Estimates, from a fitted model

Near room temperature, the ML-estimated coefficient of linear thermal expansion of Ir0.46Rh0.54 is 8.1 ppm/°C.

Example 2.3. YbTlGe (P63/mmc) has an ML-estimated linear expansion coefficient of 18.9 ppm/K.